These calculated values have been blurred a little, so none is exact

Crystal, Case, Method, Charge transition level (+3/+1) below the conduction band minimum [eV]
sapphire (Al2O3), C on O's site next to Ti on Al's site, approximate HSE06, 5.94